Learned estimates of DFT results for real and hypothetical materials:

| Formula | Symmetry | Case | Method | Work function Φ [eV] |
|---|---|---|---|---|
| SrCu2 | Fd-3m | (100) facet | ML-r2SCAN meta-GGA | 2.63 |
| CaIr3C | Pm-3m | (111) surface | ML-r2SCAN meta-GGA | 4.34 |
| YOsB4 | Pbam | (041) facet | ML-r2SCAN meta-GGA | 4.13 |
| Hf3Ru | P-3m1 | (10-14) facet | ML-DFT-LDA | 4.13 |